Task: estimate the ML-r²SCAN with spin–orbit coupling result for Y3Hf(PO4)4 (P1).
Answer: electronic band gap at the r2SCAN+SOC level 1.22 eV

Task: estimate the ML-DFT-r2SCAN result for CoGd (I4<sub>1</sub>/amd).
Answer: elastic constant C<sub>44</sub> 21.7 GPa

Task: estimate the ML-DFT-r2SCAN result for Co<sub>5</sub>Hf<sub>4</sub>As<sub>5</sub> (I-4).
Answer: max. longitudinal piezo coefficient e 0.24 C/m2

Task: estimate the ML-DFT-r2SCAN result for Y<sub>2</sub>Pt<sub>4</sub>NbZr (P-6m2).
Answer: reflectance at a wavelength of 550 nm 47.1 %

Q: What does ML-r²SCAN+rVV10 give for amorphous Sb42Te29S29 (remark: a learned potential made the glass)?
A: The mean bond distance is 2.712 angstrom.

Q: What does ML-DFT-r2SCAN give for CeZnNi4 (F-43m)?
A: The vibrational free energy at 200 K is 6.4 meV per atom.

Task: estimate the ML-DFT-r2SCAN result for Nb<sub>2</sub>YbK<sub>2</sub>O<sub>7</sub> (I4/mmm).
Answer: volume-specific absorption cross-section σ<sub>abs</sub>/V of a small sphere in H₂O (700–1350 nm) 6.63 μm²/μm³

Q: What does ML-r²SCAN+rVV10 give for TaSb3O7 (P-1)?
A: The estimated minimum vertical gap between the valence and conduction bands is 2.94 eV.